Within ML-r2SCAN+rVV10 with HSE06 band edges, SmSI(0001) with a ScRh3(100) overlayer (remark: this method failed a lab check; 4f levels left out) is found to have a barrier height ΦBn of 0.65 eV.

Within ML-r2SCAN+rVV10, the interface between palladium(001) and TaN-terminated ditantalum nitride (11−21) (remark: this method failed a lab check) is found to have a separation work of 4.62 J/m2.

Tb on ZnTe(110) was studied in ML-r2SCAN, where its interfacial energy σ equals -2.25 J/m2.

Within ML-r2SCAN, a dilute Ge dopant in fcc Cu is found to have a dissolution energy from the elemental solute of 0.05 eV.

tetragonal ThN2 [P4_2/mmc, no. 131] was studied in ML-r2SCANh, where its ε(0) equals 25.3.

3C-SiC(110) contacted by platinum monobismuthide was studied in ML-r2SCAN with HSE06 band edges (remark: this method failed a lab check), where its barrier height ΦBn equals 0.75 eV.

Within ML-r2SCAN+rVV10, the (210) surface plane of tetragonal Zn5Te4O [I-4, no. 82] is found to have a valence band maximum below the vacuum level of 5.47 eV.

Within ML-r2SCAN+rVV10, the interface between gold(111) and tantalum hemicarbide (01−11) (remark: this method failed a lab check) is found to have a separation work of 3.04 J/m2.

Within ML-r2SCAN, the (0001) surface plane of hexagonal NaHf4PtPb2N2 [P6_3/mmc, no. 194] is found to have a workfunction of 2.51 eV.

The (110) surface plane of tetragonal Ac3Si6N11 [P4bm, no. 100] (from the bulk band edges) was studied in ML-r2SCAN, where its valence band maximum below the vacuum level equals 3.27 eV.

Within ML-r2SCAN and r2SCAN+rVV10, tetragonal Ca4As2O [I4/mmm, no. 139] is found to have an ε(0) of 24.2.

Within ML-r2SCAN+rVV10, orthorhombic BaBeI4 [Pnma, no. 62] is found to have a formation enthalpy of -1.37 eV per atom.

Within ML-r2SCAN, cubic Rb2K2ZrPo4 [P23, no. 195] is found to have a shear modulus G of 4.72 GPa.

Within ML-r2SCAN+rVV10, lutetium tantalate (010) on top of tetragonal barium titanate (100) (remark: this method failed a lab check) is found to have an ideal work of separation (W_sep) of 1.35 J/m2.

Within ML-r2SCAN, hexagonal Cs6MgO4 [P6_3mc, no. 186] is found to have a conduction-band effective mass of 0.53 m0.

orthorhombic Ir2Au3 [Cmmm, no. 65] was studied in ML-r2SCAN, where its average linear thermal expansion coefficient at 300 K equals 11.9 ppm/°C.